Crystal; Symmetry; System; Method; Remark; Defect formation energy with E_F halfway between the VBM and CBM [eV]
CdSi2HgSe5S; P-1; Br dopant on a Se site, in the growth regime where the defect forms most readily; ML-r2SCAN with HSE06 band edges; further charges may be stable; 0.48
Mg2Si2AsP3; C2; Li dopant on a Mg site, in the growth regime where the defect forms most readily; ML-r2SCAN with HSE06 band edges; further charges may be stable; 0.72